Estimates for ideal, clean interfaces

Compound, Method, Remark, W_sep [J/m^2]
TiC(100) deposited on LiRhO2(10-14), estimated r²SCAN+rVV10, this method failed a lab check: work of separation, 3.3
P6322 Ni3N(10-11) on Im-3m Na(110), estimated r²SCAN+rVV10, -, 1.7
Fm-3m Pb(100) on P63/mmc NbSe2(0001), estimated r²SCAN+rVV10, -, 0.7
Hf3Al3C5(0001) deposited on CoPt(100), estimated r²SCAN+rVV10, -, 3.4
Pnma FeB(001) on Pnma Ru2Si(010), estimated r²SCAN+rVV10, -, 3.9
TbTe(100) deposited on CuAl2(110), estimated r²SCAN+rVV10, -, 1.2
KF(100) deposited on Cu2ZnGeTe4(001), estimated r²SCAN+rVV10, -, 0.4
VB2(10-12) deposited on YGa2(0001), estimated r²SCAN+rVV10, -, 3.2
Nb3Al2C(110) deposited on Ba3As14(010), estimated r²SCAN+rVV10, this method failed a lab check: work of separation, 2.2
P63mc GaN(10-10) on F-43m BeS(110), estimated r²SCAN+rVV10, -, 0.9
Pd(001) on ZrO2(210) (polar orthorhombic hafnia structure), estimated r²SCAN+rVV10, this method failed a lab check: a work of adhesion's change between two substrates, 1.4
AlB2(10-11) deposited on In(101), estimated r²SCAN+rVV10, -, 1.3
Ta3AlC2(0001) deposited on RuO2(100), estimated r²SCAN+rVV10, -, 4.9
Ta(100) deposited on Nb2AlC(10-10), estimated r²SCAN+rVV10, -, 2.9
P63/mcm Sc5Ge3(10-10) on P4/nmm LaOF(100), estimated r²SCAN+rVV10, this method failed a lab check: work of separation, 1.6
Im-3m W(111) on Fm-3m Co2MnSi(111), estimated r²SCAN+rVV10, -, 5.2
Pm-3m Ni3Si(111) on P3112 V6C5(0001), estimated r²SCAN+rVV10, -, 5.1
CaMg2Bi2(10-11) deposited on BaSiN2(010), estimated r²SCAN+rVV10, -, 0.6
Pm-3m YbPd(110) on Fm-3m K2Se(111), estimated r²SCAN+rVV10, this method failed a lab check: work of separation, 0.7
TaB2(0001) deposited on HfTe5(010), estimated r²SCAN+rVV10, -, 1.6
Pm-3m CoAl(100) on I-4m2 KGa3(112), estimated r²SCAN+rVV10, this method failed a lab check: work of separation, 3.4
Pd3Te2(110) deposited on Ni3B(010), estimated r²SCAN+rVV10, -, 3.1
Ca2SiO4(010) deposited on CaPdF6(01-12), estimated r²SCAN+rVV10, -, 1.3
Al(100) deposited on Mo2GaC(10-10), estimated r²SCAN+rVV10, -, 2.1